Estimates from a network trained on simulations for known or invented materials (not calculations):

[ML-r²SCAN+rVV10] NiAl (110) deposited on Fe2P-type Pd2Si (11−21) (remark: this method failed a lab check): separation work = 2.98 J m-2
[ML-r²SCAN+rVV10] Cu (111) deposited on rhombohedral trifluoride-type AlF3 (01−12) (remark: this method failed a lab check): separation work = 0.38 J m-2
[ML-r²SCAN+rVV10] Rh (111) deposited on rock salt-type MgO (110) (remark: this method failed a lab check): separation work = 2.13 J m-2
[ML-r²SCAN+rVV10] In (101) deposited on rock salt-type HfN (001) (remark: this method failed a lab check): separation work = 1.69 J m-2
[ML-r²SCAN+rVV10] Tl (0001) deposited on rock salt-type HfC (110) (remark: this method failed a lab check): separation work = 2.09 J m-2
[ML-r²SCAN+rVV10] Sb (0001) deposited on fluorite-type SrF2 (110) (remark: this method failed a lab check): separation work = 0.23 J m-2
[ML-r²SCAN+rVV10] Sr (111) deposited on Ti-terminated orthorhombic perovskite-type CaTiO3 (010) (remark: this method failed a lab check): separation work = 1.82 J m-2
[ML-r²SCAN+rVV10] Co(0001) on Mo2N(100) (anti-anatase structure) (remark: this method failed a lab check): separation work = 3.73 J m-2
[ML-r²SCAN+rVV10] TiAl (101) deposited on HfO2 (110) (polar orthorhombic hafnia type) (remark: this method failed a lab check): separation work = 1.98 J m-2
[ML-r²SCAN+rVV10] RuAl(110) on ZrSiO4(100) (zircon structure) (remark: this method failed a lab check): separation work = 1.09 J m-2
[ML-r²SCAN+rVV10] W(110) on TiB(210) (FeB structure) (remark: this method failed a lab check): separation work = 5.08 J m-2
[ML-r²SCAN+rVV10] Rh(111) on Na2O(110) (antifluorite structure) (remark: this method failed a lab check): separation work = 1.24 J m-2
[ML-r²SCAN+rVV10] Sn (100) deposited on In2O3 (01−12) (corundum type) (remark: this method failed a lab check): separation work = 1.14 J m-2
[ML-r²SCAN+rVV10] Ni (111) deposited on W5Si3-type Mo5Si3 (101) (remark: this method failed a lab check): separation work = 4.40 J m-2
[ML-r²SCAN+rVV10] Rh (111) deposited on Zr-terminated orthorhombic perovskite-type CaZrO3 (010) (remark: this method failed a lab check): separation work = 1.70 J m-2
[ML-r²SCAN+rVV10] Zn (0001) deposited on Sr-terminated orthorhombic perovskite-type SrSnO3 (010) (remark: this method failed a lab check): separation work = 0.75 J m-2